Properties predicted by machine learning:

Formula, Space group, Method, Result
Cs3KAu2H6, P-3m1, ML-r2SCAN+rVV10, mean linear thermal expansion at 300 K 29.0 ppm/K
Mg2FeRhAs2, P4/mmm, ML-r²SCAN, bulk modulus 91 GPa